Surrogate-model predictions for materials that may not exist.

When Ba2SiO4 [R3, no. 146] is calculated with ML-r2SCAN meta-GGA, the predicted VBM–CBM gap is 4.81 eV. We ran ML-r2SCAN meta-GGA on the (101) surface of La3ScNi4 [Pm] and found that its WF is 2.61 eV. We ran an ML model of a dielectric-dependent hybrid + SOC on the SrSnO3/Sr0.5Pb0.5Zr0.25Sn0.75O3 heterojunction, (001) orientation, at the in-plane lattice constant of La0.5Bi0.5ScO3 (remark: this method failed a lab check) and found that its conduction band offset ΔE_c (positive if lower in SrSnO3) is 1.13 eV. When a-As26Ge27Te47 is calculated with ML-r2SCAN meta-GGA (remark: a learned potential made the glass), the static dielectric constant is 22.5.